Within ML-DFT-r2SCAN, Rh3Te2/Cd2SeTe(110) is found to have an interface energy of 0.51 J/m².